These calculated values have been blurred a little, so none is exact

Calculations on Ga-vacancy-assisted migration of Ga-site Ca in zinc-blende GaAs (charge state -4) with approximate hybrid DFT (HSE06) (remark: The guest and the vacancy have formal charges of one sign, so they may repel, and be kept together only by the definition; The r2SCAN search in 216 sites also met a path whose top is at only about 1.9 eV; The lowest form's or the saddle's largest moves, in the smaller cell and then in HSE06, add up to over 0.8 Å, so HSE06's value is less sure) yield a migration barrier (in all three dimensions) of 1.86 eV.
Calculations on an O vacancy (VO) in monoclinic HfO2 with approximate hybrid DFT (HSE06) yield a transition level above valence band (-1/-2) of 5.42 eV.